Machine-learning estimates for materials that may not exist (not simulated directly).

With ML-r2SCAN+rVV10, we obtain for 40MgO-40TeO2-20ZrO2 glass (mol%) (remark: a learned potential made the glass) a mass density ρm of 4.84 g/cm3.

With ML-r2SCAN+rVV10, we obtain for Si31In9As7Se53 glass (remark: a learned potential made the glass) a mass density ρm of 3.81 g/cm3.

With ML-r2SCAN+rVV10, we obtain for amorphous Ge24In14P11Se51 (remark: a learned potential made the glass) a mass density ρm of 4.77 g/cm3.

Calculations on amorphous In49Sn35Ni16 oxide with ML-r2SCAN+rVV10 (remark: a learned potential made the glass) yield a mass density ρm of 6.67 g/cm3.

With ML-r2SCAN, we obtain for amorphous Co25Fe29P46 (remark: a learned potential made the glass) a mass density ρm of 6.35 g/cm3.

Calculations on amorphous Co71Si14B15 with ML-r2SCAN (remark: a learned potential made the glass) yield a mass density ρm of 7.83 g/cm3.

Calculations on Ge23Te44S33 glass with ML-r2SCAN+rVV10 (remark: a learned potential made the glass) yield a mass density ρm of 4.34 g/cm3.

With ML-r2SCAN, we obtain for non-crystalline Mo82Fe18 (remark: a learned potential made the glass) a mass density ρm of 9.68 g/cm3.

With ML-r2SCAN+rVV10, we obtain for 42.9P2O5-48.6SiO2-8.6TiO2 glass (mol%) (remark: a learned potential made the glass) a mass density ρm of 2.53 g/cm3.

With ML-r2SCAN+rVV10, we obtain for 41P2O5-25.4HfO2-25.4ZnO-8.2In2O3 glass (mol%) (remark: a learned potential made the glass) a mass density ρm of 4.28 g/cm3.

Calculations on Si0.78Zr0.22O1.53N0.313 glass with ML-r2SCAN+rVV10 (remark: a learned potential made the glass) yield a mass density ρm of 3.02 g/cm3.

Calculations on amorphous W28Co30Zr27P15 with ML-r2SCAN (remark: a learned potential made the glass) yield a mass density ρm of 10.56 g/cm3.

Calculations on 81.4HfO2-9Y2O3-4Ta2O5-5.6SiO2 glass (mol%) with ML-r2SCAN+rVV10 (remark: a learned potential made the glass) yield a mass density ρm of 8.44 g/cm3.

Calculations on 56Nb2O5-44Al2O3 glass (mol%) with ML-r2SCAN+rVV10 (remark: a learned potential made the glass) yield a mass density ρm of 4.03 g/cm3.

Calculations on 78.1Nb2O5-12.4B2O3-9.5WO3 glass (mol%) with ML-r2SCAN+rVV10 (remark: a learned potential made the glass) yield a mass density ρm of 3.97 g/cm3.

Calculations on Si0.56Al0.24B0.2O1.526N0.17 glass with ML-r2SCAN+rVV10 (remark: a learned potential made the glass) yield a mass density ρm of 2.34 g/cm3.

With ML-r2SCAN, we obtain for non-crystalline Fe51B13Co29Ta7 (remark: a learned potential made the glass) a mass density ρm of 8.85 g/cm3.

With ML-r2SCAN+rVV10, we obtain for Hf0.83Y0.09Zr0.08O1.398N0.372 glass (remark: a learned potential made the glass) a mass density ρm of 9.05 g/cm3.

Calculations on non-crystalline Al69Zr21Mg10 with ML-r2SCAN (remark: a learned potential made the glass) yield a mass density ρm of 3.92 g/cm3.

With ML-r2SCAN+rVV10, we obtain for 52.8SnO2-29HfO2-14.5ZnO-3.6Ga2O3 glass (mol%) (remark: a learned potential made the glass) a mass density ρm of 7.26 g/cm3.

Calculations on Ge16Se70As14 glass with ML-r2SCAN+rVV10 (remark: a learned potential made the glass) yield a mass density ρm of 4.23 g/cm3.

With ML-r2SCAN+rVV10, we obtain for As20Ge9S71 glass (remark: a learned potential made the glass) a mass density ρm of 2.70 g/cm3.

With ML-r2SCAN+rVV10, we obtain for amorphous Fe72Al28 oxynitride with 19% N (remark: a learned potential made the glass) a mass density ρm of 4.61 g/cm3.

Calculations on amorphous Fe62Ni38 with ML-r2SCAN (remark: a learned potential made the glass) yield a mass density ρm of 8.11 g/cm3.